Machine-learning estimates, not calculations

When Fd-3m Fe3O4(110) on Pm-3m FeRh(110) is calculated with estimated r2SCAN+rVV10, the work of separation is 2.6 J/m².
We ran estimated r2SCAN+rVV10 on I4/mmm XeF2(101) on P4mm BaTiO3(110) and found that its work of separation is 1 J/m².
When orthorhombic PtGe<sub>2</sub>(010) deposited on monoclinic CoGe(110) is calculated with estimated r2SCAN+rVV10, the work of separation is 2.8 J/m².
We ran estimated r2SCAN+rVV10 on P63/mmc Dy(10-11) on P63/mmc Ti3SiC2(0001) and found that its work of separation is 3.7 J/m².
We ran estimated r2SCAN+rVV10 on Mo(110) on Pd2Si(0001) (Fe2P structure) (remark: this method has passed no lab check, and failed one on pairs that react) and found that its work of separation is 3.9 J/m².
When Cmcm ZrGe2(001) on P4/mmm NbRu(101) is calculated with estimated r2SCAN+rVV10, the work of separation is 3.7 J/m².
We ran estimated r2SCAN+rVV10 on hexagonal Zn(0001) deposited on hexagonal ScB<sub>2</sub>(11-20) and found that its work of separation is 2.7 J/m².
We ran estimated r2SCAN+rVV10 on tetragonal CoPt(101) deposited on hexagonal ZrTe(10-10) and found that its work of separation is 1.4 J/m².
We ran estimated r2SCAN+rVV10 on hexagonal Co(10-10) deposited on cubic SiGe(110) (remark: this method failed a lab check: work of separation) and found that its work of separation is 3 J/m².
We ran estimated r2SCAN+rVV10 on hexagonal TaB<sub>2</sub>(0001) deposited on cubic NiMnSb(100) and found that its work of separation is 4 J/m².
We ran estimated r2SCAN+rVV10 on Pm-3m NiAl(110) on Fm-3m LaH2(111) and found that its work of separation is 1.8 J/m².
When orthorhombic ScSi(111) deposited on monoclinic GdTaO<sub>4</sub>(010) is calculated with estimated r2SCAN+rVV10 (remark: this method failed a lab check: work of separation), the work of separation is 1.1 J/m².
When orthorhombic Pd<sub>3</sub>S(111) deposited on trigonal CaMg<sub>2</sub>As<sub>2</sub>(10-11) is calculated with estimated r2SCAN+rVV10 (remark: this method failed a lab check: work of separation), the work of separation is 1.9 J/m².
When hexagonal Cr<sub>2</sub>AlC(0001) deposited on trigonal SnS<sub>2</sub>(0001) is calculated with estimated r2SCAN+rVV10 (remark: this method failed a lab check: work of separation), the work of separation is 3.4 J/m².
When tetragonal La<sub>2</sub>O<sub>2</sub>Te(101) deposited on trigonal SrZn<sub>2</sub>P<sub>2</sub>(0001) is calculated with estimated r2SCAN+rVV10, the work of separation is 0.8 J/m².
We ran estimated r2SCAN+rVV10 on trigonal GeO<sub>2</sub>(10-10) deposited on orthorhombic CdP<sub>2</sub>(110) and found that its work of separation is 1.5 J/m².
When Ba(110) on Li-ended LiAlO2(101) (γ-LiAlO2 structure) is calculated with estimated r2SCAN+rVV10 (remark: this method failed a lab check: a work of adhesion's change between two substrates), the work of separation is 0.6 J/m².
When cubic Nb(111) deposited on cubic Ni(100) is calculated with estimated r2SCAN+rVV10, the work of separation is 4.5 J/m².
We ran estimated r2SCAN+rVV10 on cubic TiC(100) deposited on tetragonal Ta<sub>4</sub>N<sub>5</sub>(001) and found that its work of separation is 4.4 J/m².
When tetragonal Hf<sub>3</sub>Te<sub>2</sub>(001) deposited on cubic Y<sub>2</sub>C<sub>3</sub>(100) is calculated with estimated r2SCAN+rVV10, the work of separation is 1.1 J/m².
We ran estimated r2SCAN+rVV10 on the Cd(0001)/HfSi(210) interface (remark: this method has passed no lab check, and failed one on pairs that react) and found that its work of separation is 1.5 J/m².
We ran estimated r2SCAN+rVV10 on tetragonal Ta<sub>5</sub>Ge<sub>3</sub>(110) deposited on cubic Fe(110) and found that its work of separation is 4.3 J/m².
When I4/m Ti5Se4(110) on P4/nmm CaHBr(001) is calculated with estimated r2SCAN+rVV10 (remark: this method failed a lab check: work of separation), the work of separation is 0.3 J/m².
When cubic ScNi<sub>2</sub>(111) deposited on cubic RuAl(111) is calculated with estimated r2SCAN+rVV10, the work of separation is 4.5 J/m².